Learned estimates of DFT results (not simulated directly).

amorphous Ge55Te7Se38 by ML-r2SCAN+rVV10 (remark: a learned potential made the glass) -> energy of formation from the elements -0.04 eV atom⁻¹
amorphous Ti89Zr11 oxide by ML-r2SCAN+rVV10 (remark: a learned potential made the glass) -> energy of formation from the elements -3.34 eV atom⁻¹
amorphous Si–Al–La–Ti–O (22.5 at.% Si, 6.7 at.% Al, 4.2 at.% La, 1.8 at.% Ti and 64.9 at.% O) by ML-r2SCAN+rVV10 (remark: a learned potential made the glass) -> energy of formation from the elements -3.12 eV atom⁻¹
amorphous Si–Ta–O–N (23.7 at.% Si, 9.2 at.% Ta, 60.4 at.% O and 6.7 at.% N) by ML-r2SCAN+rVV10 (remark: a learned potential made the glass) -> energy of formation from the elements -2.74 eV atom⁻¹
FeSiB glass (atomic ratio Fe:Si:B = 86:9:5) by ML-r²SCAN (remark: a learned potential made the glass) -> energy of formation from the elements 0.03 eV atom⁻¹
amorphous AsSbO (atomic ratio As:Sb:O = 23:37:40) by ML-r2SCAN+rVV10 (remark: a learned potential made the glass) -> energy of formation from the elements -0.71 eV atom⁻¹
amorphous Si60O40 oxide by ML-r2SCAN+rVV10 (remark: a learned potential made the glass) -> energy of formation from the elements -2.88 eV atom⁻¹
amorphous Ge50Sn37Al13 oxide by ML-r2SCAN+rVV10 (remark: a learned potential made the glass) -> energy of formation from the elements -1.85 eV atom⁻¹
amorphous Hf–Al–O–N (29.9 at.% Hf, 7 at.% Al, 48.6 at.% O and 14.5 at.% N) by ML-r2SCAN+rVV10 (remark: a learned potential made the glass) -> energy of formation from the elements -3.15 eV atom⁻¹
amorphous AlBCN (atomic ratio Al:B:C:N = 57:12:13:18, 1.727 g/cm3) by ML-r2SCAN+rVV10 (remark: a learned potential made the glass) -> energy of formation from the elements -0.24 eV atom⁻¹
amorphous SiC0.299 (2.389 g/cm3) by ML-r2SCAN+rVV10 (remark: a learned potential made the glass) -> energy of formation from the elements 0.28 eV atom⁻¹
amorphous Hf–Nb–O (19.8 at.% Hf, 11.6 at.% Nb and 68.6 at.% O) by ML-r2SCAN+rVV10 (remark: a learned potential made the glass) -> energy of formation from the elements -3.39 eV atom⁻¹